Rough figures, taken from calculations and perturbed at random.

What does approximate r2SCAN+rVV10 with HSE06 band edges give for the valence band offset E_v(GaS) − E_v(MoSe2) of a molybdenum diselenide/gallium(II) sulfide heterobilayer (remark: this method failed a lab check: barrier for holes)? -1.38 eV.
The entry for PtTeSe on WTeS (remark: this method failed a lab check: barrier for holes) records the approximate r2SCAN+rVV10 with HSE06 band edges valence band offset E_v(WTeS) − E_v(PtTeSe) as about -0.7 eV.
The predicted valence band offset E_v(SnS) − E_v(Mo0.25W0.75Te2) for Mo0.25W0.75Te2 on SnS (remark: this method failed a lab check: barrier for holes), using approximate r2SCAN+rVV10 with HSE06 band edges, is about 0.0 eV.
Using approximate r2SCAN+rVV10 with HSE06 band edges, we find that the valence band offset E_v(ZrS2) − E_v(Mo0.25W0.75Se2) for a Mo0.25W0.75Se2/zirconium disulfide heterobilayer (remark: this method failed a lab check: barrier for holes) is about -1.2 eV.
